Within ML-r2SCAN+rVV10, Pb(111) on CaF2(110) (remark: this method failed a lab check) is found to have a work of separation of 0.33 J/m².
BaSbTeO6 (space group P312) was studied in ML-r2SCAN, where its energy of formation equals -1.75 eV per atom.
CsCrBi3PSe8 (space group P2_1/m) was studied in ML-r2SCAN+rVV10, where its bulk modulus equals 25.3 GPa.
Ga and Ge on each other's sites in Y3MnGa3Ge2 (space group P-62m) (charge: 0) was studied in ML-r2SCAN, where its energy to exchange two nearby atoms equals 0.49 eV.
Within an ML model of the study of adsorption in HSE06 (starting from r2SCAN+rVV10's structures), the (112) surface of V3Al4 (space group Immm) is found to have an adsorption energy of CO by HSE06 of -2.09 eV.
Within ML-r2SCAN+rVV10, amorphous Hf0.7Zr0.27Al0.03OxNy (N/(N+O) = 0.5) (remark: a learned potential made the glass) is found to have a density of 8.70 g/cm³.
Within ML-r2SCAN+rVV10, TiAl3GaO8 (space group C2/m) is found to have a shear modulus of 101 GPa.
Within ML-r2SCAN, Mg6Sn5Ge (space group Pmmm) is found to have an energy of formation of -0.08 eV per atom.
Within ML-r2SCAN+rVV10, C16H12N4O4Mg (space group C2/c) is found to have an energy of formation of -0.31 eV per atom.
Within an ML model of a dielectric-dependent hybrid + SOC, SrZrO3/AgNbO3 on NdScO3(001) (remark: this method failed a lab check) is found to have an electron barrier from the first layer into the second of -2.38 eV.
Within ML-r2SCAN, Sr2LaNbO6 (space group P21/c) is found to have a bulk modulus of 129 GPa.
Within ML-r2SCAN+rVV10, Ge2TeSe (space group Cmcm) is found to have a bulk modulus of 31.0 GPa.
Hg0.3125Cd0.25Mg0.4375S/Cd0.4375Mg0.5625S0.875Te0.125 on Cd0.4375Mg0.5625S(001) was studied in ML-HSE06 + SOC (remark: this method failed a lab check), where its electron barrier from the first layer into the second equals 0.62 eV.
Within ML-r2SCAN+rVV10 with HSE06 band edges, R-3m NaYS2(0001) on P-3m1 CaZn2P2(0001) is found to have a valence offset (film less substrate) of -1.13 eV.
Within ML-r2SCAN, the (010) surface of Mg7HgZn16S24 (space group Pm) (from the bulk band edges) is found to have an ionization potential of 6.38 eV.
amorphous Ta0.53Bi0.3Zr0.17O2.115 was studied in ML-r2SCAN+rVV10 (remark: a learned potential made the glass), where its density equals 7.77 g/cm³.
Within ML-r2SCAN, Na7Ca3Ho8SbO24 (space group P41) is found to have a mean electron mass of 1.49 electron masses.
SrLaOSb (space group R3m) was studied in ML-r2SCAN, where its energy of formation equals -2.20 eV per atom.
Within ML-r2SCAN+rVV10, Mn3SiSe5 (space group P222_1) is found to have a hole mass of 2.28 m_e.
Within ML-r2SCAN, PdMg2Au2Ga2 (space group P63mc) is found to have a predicted band gap of 0.00 eV.
Within ML-r2SCAN+rVV10 with HSE06 band edges, monolayer WSi2N4 on TiC(100) (remark: this method failed a lab check) is found to have an electron barrier of 1.39 eV.
amorphous Sn0.56Al0.24In0.2O1.78 was studied in ML-r2SCAN+rVV10 (remark: a learned potential made the glass), where its formation energy equals -2.07 eV/atom.
the Ga0.9375Al0.0625Sb/In0.625Al0.25Ga0.125As heterojunction (substrate: InP(001)) was studied in ML-HSE06 + SOC (remark: this method failed a lab check), where its electron barrier from the first layer into the second equals -0.69 eV.
A (10-14)-oriented surface of FrAcSe2 (space group R-3m) was studied in ML-r2SCAN, where its surface energy equals 0.31 J/m².